Surrogate-model predictions

| Crystal | Method | Remark | Work of separation [J/m²] |
|---|---|---|---|
| TbMg(100)/ThIr₅(101̄0) interface | surrogate r²SCAN+rVV10 | - | 4.14 |
| PdTe₂(0001)/BaMg₂Bi₂(0001) interface | surrogate r²SCAN+rVV10 | this method failed a lab check: work of separation | 0.7 |
| NiAs(101̄0)/Ta₂N(101̄0) interface | surrogate r²SCAN+rVV10 | - | 2.91 |
| P42/mnm MgF2(110) on I-42d ZnSnSb2(100) | surrogate r²SCAN+rVV10 | - | 0.23 |
| interface between Be(0001) and ZrO₂(1̄11) (baddeleyite structure) | surrogate r²SCAN+rVV10 | this method failed a lab check: a work of adhesion's change between two substrates | 1.21 |
| ZrRu(111)/SrWO₄(112) interface | surrogate r²SCAN+rVV10 | this method failed a lab check: work of separation | 1.58 |
| Pd(111)/Co₂Si(100) interface | surrogate r²SCAN+rVV10 | - | 4.2 |
| Cr₃C(010)/HoHg(110) interface | surrogate r²SCAN+rVV10 | - | 3.49 |
| Fm-3m CaS(100) on Pnma AlO2H(100) | surrogate r²SCAN+rVV10 | - | 0.5 |
| LaMg(110)/AlB2-type YSi₂(112̄0) interface | surrogate r²SCAN+rVV10 | - | 1.85 |
| YN(100)/RbErO₂(0001) interface | surrogate r²SCAN+rVV10 | - | 0.21 |
| ZrGe(001)/Ac(100) interface | surrogate r²SCAN+rVV10 | - | 2.07 |
| interface between Fe(110) and IrO₂(110) (rutile type) | surrogate r²SCAN+rVV10 | this method has passed no lab check, and failed one on pairs that react | 3.66 |
| V₃B₄(110)/Lu(0001) interface | surrogate r²SCAN+rVV10 | - | 3.93 |
| Be₂C(111)/Ba₂TiSi₂O₈(110) interface | surrogate r²SCAN+rVV10 | - | 1.8 |
| NbIr₃(100)/SrMg₂Sb₂(0001) interface | surrogate r²SCAN+rVV10 | this method failed a lab check: work of separation | 2.86 |
| Co₂MnGa(110)/bcc W(111) interface | surrogate r²SCAN+rVV10 | - | 4.87 |
| I4/mcm TiSb2(101) on Fm-3m HfN(100) | surrogate r²SCAN+rVV10 | - | 1.81 |
| Ga(100)/GeSe(100) interface | surrogate r²SCAN+rVV10 | this method failed a lab check: work of separation | 0.62 |
| LaCrO₃(100)/cubic ZnS(110) interface | surrogate r²SCAN+rVV10 | - | 1.39 |
| Au(111)/CuBr(111)A interface | surrogate r²SCAN+rVV10 | this method failed a lab check: work of separation | 1.13 |
| Pd₇Se₂(001)/LaCd(100) interface | surrogate r²SCAN+rVV10 | - | 4.39 |
| I4/mmm VNi3(001) on P-3m1 Rb2PtC2(10-10) | surrogate r²SCAN+rVV10 | this method failed a lab check: work of separation | 0.58 |
| TaTe₂(201̄)/CoPt(100) interface | surrogate r²SCAN+rVV10 | - | 1.69 |